Estimates, from a fitted model

This thesis concerns Co$_2$Ho$_2$Fe$_4$O$_{11}$, which has an ML-estimated coefficient of thermal expansion of 8 ×10⁻⁶ K⁻¹.
This thesis concerns Cu$_3$O, which has an ML-estimated coefficient of thermal expansion of 14 ×10⁻⁶ K⁻¹.